Neural-network predictions (not simulated directly).

Formula & Space group & Case & Method & Remark & (+1/0) CTL above the VBM [eV] \\
\hline
MoS2 & P63/mmc & Zr on Mo's site & ML-r2SCAN+rVV10 with HSE06 band edges & further charges may be stable & 0.01 \\